| Compound | Space group | Theory | Estimated E$_{gap}$ [eV] |
|---|---|---|---|
| Cu2CdSiS4 | Pmn21 | ML-HSE06 | 2.3 |